Machine-learning estimates (not simulated directly):

Within ML-r2SCAN, Ga$_{2}$Al$_{3}$Y$_{3}$Ge$_{2}$P [P-3m1, trigonal] is found to have a B$_{0}$ of 79 GPa.
Within ML-r2SCAN+rVV10, amorphous Ga71Zr29 oxynitride with 42% N (remark: a learned potential made the glass) is found to have a formation energy E$_{f}$ of -1.81 eV atom⁻¹.
amorphous Nb56Y44 oxide was studied in ML-r2SCAN with HSE06's shift (remark: a learned potential made the glass; this method failed a lab check), where its predicted Tauc bandgap E$_{g}$ equals 4.44 eV.
The (103) surface of Rb2OsO2Cl4 [I4/mmm] (from the bulk band edges) was studied in ML-HSE06, where its ionization potential (IP) equals 7.07 eV.
Within ML-r2SCAN, CaCrGe3 [P63/mmc] is found to have an orientation-averaged linear expansion coefficient α(300 K) of 16.4 ppm/°C.
Sc$_{3}$YS$_{6}$ [R-3, rhombohedral] was studied in ML-r2SCAN+rVV10, where its m$_{e}$* equals 1.48 m₀.
The (010) surface of Ga2InSbTe3 [Cm] was studied in ML-r2SCAN, where its ionization potential (IP) equals 5.03 eV.
the a-P$_{0.6}$Mg$_{0.4}$O$_{1.9}$/GaN insulator-semiconductor interface was studied in ML-r2SCAN with hybrid band edges (remark: a learned potential made the glass; this method failed a lab check), where its conduction-band edge of P$_{0.6}$Mg$_{0.4}$O$_{1.9}$ above that of GaN equals 4.14 eV.
Nb$_{2}$SrCs$_{2}$O$_{7}$ [C2/m, monoclinic] was studied in ML-r2SCAN, where its formation energy equals -2.86 eV atom⁻¹.
Within ML-r2SCAN+rVV10, In3AsS6 [R-3] (remark: without LO-TO splitting) is found to have a highest-frequency Γ mode without LO–TO splitting of 352 cm-1.
the ScGe/4H-SiC(0001) interface was studied in ML-r2SCAN with HSE06 band edges (remark: this method failed a lab check), where its n-type Schottky barrier height equals 1.18 eV.
The dilute limit of B doping in silver [Fm-3m, cubic] was studied in ML-r2SCAN, where its solution energy relative to the elemental solute equals 2.43 eV.
An As$_\text{F}$ center in Sr$_{2}$RaAsSeF$_{7}$ [C2, monoclinic] was studied in ML-r2SCAN with HSE06 band edges (remark: further charges may be stable), where its (+/0) charge transition level above the VBM equals 1.64 eV.
Within ML-r2SCAN+D3, glassy Si$_{0.16}$Sb$_{0.12}$Te$_{0.42}$Se$_{0.3}$ (remark: a learned potential made the glass) is found to have an energy of formation of -0.11 eV atom⁻¹.
Within ML-r2SCAN, Ga$_{2}$Ru$_{3}$La$_{5}$ [I2$_{1}$3, cubic] is found to have a Drude plasma energy ħΩ_p of 1.82 eV.
Within ML-r2SCAN+rVV10, the (100) surface of K2CdBr4 [P21] is found to have an ionization potential (IP) of 6.61 eV.